GaBi2La in P63/mmc
functional: ML-r2SCAN
g(EF): 0.24 per eV per atom

Ru2CrBa3O9 in C2/m
functional: ML-r²SCAN+U
energy distance to the next-lowest conduction band with the same spin orientation: 0.0 eV

ZrTeSe in C2/m
functional: ML-r²SCAN+rVV10
lowest Drude plasma frequency: 0.3 eV

La5NiSb5Rh8 in P-42m
functional: ML-r2SCAN
maximum on-site magnetic moment: 0.8 Bohr magnetons

W30TaN48 in P-31m
functional: ML-r2SCAN
formation energy with SOC: -0.4 eV/atom

TaCsB2O6 in Pmn21
functional: ML-r²SCAN+rVV10
ρ: 4.9 g/cm^3

C5H6O6Np in P21/c
functional: ML-r²SCAN+rVV10
splitting between the lowest and second-lowest conduction bands: 0.0 eV

WPr2Te6O18 in P3c1
functional: ML-r²SCAN+rVV10
volume per atom: 15 A^3/atom

LiFrTe in P4/nmm
functional: ML-r²SCAN+rVV10 shifted to the HSE06 gap
ordinary refractive index at 589 nm: 2.3

AlCd in Cmcm, (021)-oriented surface
functional: ML-r2SCAN
average surface stress (fxx + fyy)/2 (positive in tension): 1.2 N/m

TaCaN2 in R-3m
functional: ML-r2SCAN
Ranganathan–Ostoja-Starzewski anisotropy index: 0.13

CdK2SiS4 in I-4
functional: ML-r²SCAN+SOC
valence-band spin-splitting strength αv: 0.077 eV Å

CuC10N4Br4O4F2 in P-1
functional: ML-r²SCAN+rVV10
estimated direct-gap volume deformation potential aV: 0.5 eV

WRb2Se4O12 in C2/c
functional: ML-r2SCAN
highest Γ-point LO phonon wavenumber: 928 cm⁻¹

VTiAcO6 in P3
functional: ML-r²SCAN shifted to the HSE06 gap
direct absorption edge (α = 1 μm⁻¹): 4.1 eV

SmTaO4 in P2/c
functional: ML-r²SCAN shifted to the HSE06 gap
direct absorption edge (α = 10 μm⁻¹): 6.3 eV